Rough figures, taken from calculations and perturbed at random

| compound | space group | system | functional | remark | defect-pair binding energy for C_O(+6) + Ca_Hf(-2) → C_O–Ca_Hf(+4) [eV] |
|---|---|---|---|---|---|
| monoclinic HfO2 | P21/c | C_O substitutional defect and substitutional Ca on the Hf site on neighbouring sites | approximate HSE06 | the host may rearrange around C_O–Ca_Hf(+4); the host may rearrange around C_O(+6); C_O(+6) may not be converged | 3.34 |